Task: estimate the ML-r2SCAN with HSE06 band edges result for In-site Nd in In₃Al₂Mg₃P₈ (space group P2₁) (under the most favorable growth conditions for the defect) (remark: further charges may be stable).
Answer: formation energy in the 0 charge state with the Fermi level at the valence band maximum 1.61 eV